Estimates for ideal, clean interfaces

compound  theory  separation work [J/m^2]
film of skutterudite CoSb3 (110) on cubic TiPtSn (110)  surrogate r2SCAN+rVV10  2.53